Values estimated by a neural network for real and hypothetical materials (not simulated directly)

Q: What does ML-DFT-r2SCAN give for monoclinic C3F3Gd2NdO9 in C2/c?
A: The averaged LO-phonon energy E$_{LO}$ is 51.5 meV.

Q: What does ML-DFT-r2SCAN give for monoclinic PrSr$_2$PO$_6$ in P2$_1$/c?
A: The averaged LO-phonon energy E$_{LO}$ is 60.8 meV.

Task: estimate the ML-r2SCAN+rVV10 and r2SCAN result for orthorhombic AlNaK$_2$P$_2$ in Ibam.
Answer: averaged LO-phonon energy E$_{LO}$ 32.9 meV

Task: estimate the ML-DFT-r2SCAN result for rhombohedral Al$_2$Zn$_3$O$_6$ in R3.
Answer: averaged LO-phonon energy E$_{LO}$ 69.5 meV

Q: What does ML-DFT-r2SCAN give for trigonal ZnCaBaF$_6$ in P-31c?
A: The averaged LO-phonon energy E$_{LO}$ is 38.2 meV.

Task: estimate the ML-DFT-r2SCAN result for triclinic Cd$_2$Sc$_2$ZrRb$_4$O$_9$ in P1.
Answer: averaged LO-phonon energy E$_{LO}$ 52.9 meV

Q: What does ML-r2SCAN+rVV10 and r2SCAN give for hexagonal MgRbBr$_3$ in P6$_3$/mmc?
A: The averaged LO-phonon energy E$_{LO}$ is 16.6 meV.

Task: estimate the ML-r2SCAN+rVV10 and r2SCAN result for tetragonal In$_4$MgBr$_6$ in P4/mnc.
Answer: averaged LO-phonon energy E$_{LO}$ 13.8 meV

Q: What does ML-r2SCAN+rVV10 and r2SCAN give for Ge2SiS6 in C2/c?
A: The averaged LO-phonon energy E$_{LO}$ is 36.8 meV.

Task: estimate the ML-DFT-r2SCAN result for orthorhombic Al$_2$GeO$_5$ in Pnnm.
Answer: averaged LO-phonon energy E$_{LO}$ 84.2 meV

Q: What does ML-DFT-r2SCAN give for K3FeO3 in Cc?
A: The averaged LO-phonon energy E$_{LO}$ is 39.9 meV.

Task: estimate the ML-DFT-r2SCAN result for orthorhombic V$_4$Ba$_8$Se$_3$S$_9$F$_8$ in Pnma.
Answer: averaged LO-phonon energy E$_{LO}$ 27.1 meV

Q: What does ML-DFT-r2SCAN give for NdYO3 in P-1?
A: The averaged LO-phonon energy E$_{LO}$ is 63.3 meV.

Q: What does ML-DFT-r2SCAN give for tetragonal Mg$_6$SiO$_8$ in I4/m?
A: The averaged LO-phonon energy E$_{LO}$ is 91.8 meV.

Q: What does ML-DFT-r2SCAN give for orthorhombic Al$_2$InN$_3$ in Cmc2$_1$?
A: The averaged LO-phonon energy E$_{LO}$ is 89.4 meV.

Task: estimate the ML-DFT-r2SCAN result for cubic Ca$_3$GeO$_5$ in P-43m.
Answer: averaged LO-phonon energy E$_{LO}$ 62.0 meV

Task: estimate the ML-DFT-r2SCAN result for MgBeSiB5 in P21/c.
Answer: averaged LO-phonon energy E$_{LO}$ 53.6 meV

Q: What does ML-DFT-r2SCAN give for Al2GeO4(OH)2 in C2/c?
A: The averaged LO-phonon energy E$_{LO}$ is 91.8 meV.

Task: estimate the ML-DFT-r2SCAN result for tetragonal PtLi$_2$F$_6$ in P4$_2$/mnm.
Answer: averaged LO-phonon energy E$_{LO}$ 59.9 meV

Task: estimate the ML-DFT-r2SCAN result for C2H4LiO5P in P21/c.
Answer: averaged LO-phonon energy E$_{LO}$ 68.0 meV

Q: What does ML-DFT-r2SCAN give for MgSi(AsO4)2 in C2/m?
A: The averaged LO-phonon energy E$_{LO}$ is 78.1 meV.

Task: estimate the ML-DFT-r2SCAN result for tetragonal ZrBa$_2$O$_4$ in I4/mmm.
Answer: averaged LO-phonon energy E$_{LO}$ 58.9 meV

Q: What does ML-r2SCAN+rVV10 and r2SCAN give for tetragonal GaInZnSe$_4$ in I-4?
A: The averaged LO-phonon energy E$_{LO}$ is 26.8 meV.

Q: What does ML-r2SCAN+rVV10 and r2SCAN give for hexagonal AgY$_3$GeSe$_7$ in P6$_3$?
A: The averaged LO-phonon energy E$_{LO}$ is 23.4 meV.